| Compound | Space group | Case | Functional | Remark | Result |
|---|---|---|---|---|---|
| francium copper fluoride (Fr3CuF6) | No. 2 | - | ML-DFT (r2SCAN) | - | estimated band gap 2.08 eV |
| Al2Te3 | Cc | Te on Al's site | ML-DD-RSH-CAM | further charges may be stable | (+1/0) thermodynamic transition level above the valence band edge 0.42 eV |
| rubidium indium oxide (Rb4In2O5) | No. 2 | - | ML-hybrid DFT (HSE06) | - | electronic dielectric constant 2.99 |
| In0.4375Al0.5625As/In0.625Ga0.375P on In0.8125Ga0.1875P(001) | - | - | ML-HSE06+SOC | this method failed a lab check | valence band offset (In0.4375Al0.5625As relative to In0.625Ga0.375P) 0.12 eV |